Surrogate-model predictions

3C-SiC in F-43m, nearest-neighbor pair of interstitial Mn and N in place of one Si atom by ML-HSE06 → binding energy (positive if they attract) (N_Si(+1) + Mn_i(+1) → N_Si–Mn_i(+2)) 1.06 eV
monoclinic HfO2, Lu on Hf's site next to interstitial O by ML-HSE06 → reaction energy gain for Lu_Hf(-1) + O_i(+2) → Lu_Hf–O_i(+1) 0.91 eV